Estimates for ideal, clean interfaces

- Ga(001) on a NiSb(0001) substrate: ML-estimated r2SCAN+rVV10 work of separation 2.77 J m-2
- I4/mmm Gd2BiO2(101) on P-6m2 WC(10-10): ML-estimated r2SCAN+rVV10 work of separation 1.8 J m-2
- YbIn(110) on a CuSe2(101) substrate: ML-estimated r2SCAN+rVV10 work of separation 2.39 J m-2
- LuNbO4(010) on a CdP2(010) substrate: ML-estimated r2SCAN+rVV10 work of separation 0.47 J m-2
- SmRh(110) on an AlInAs2(001) [zincblende (100)] substrate: ML-estimated r2SCAN+rVV10 (remark: this method failed a lab check: work of separation) work of separation 1.83 J m-2
- WO3(010) with a Tl(0001) overlayer: ML-estimated r2SCAN+rVV10 (remark: this method failed a lab check: a work of adhesion's change between two substrates) work of separation 0.57 J m-2
- HoTe(100) on a ZnF2(100) substrate: ML-estimated r2SCAN+rVV10 (remark: this method failed a lab check: work of separation) work of separation 1.21 J m-2
- Sn(101) on a Ti2Se(100) substrate: ML-estimated r2SCAN+rVV10 work of separation 2.36 J m-2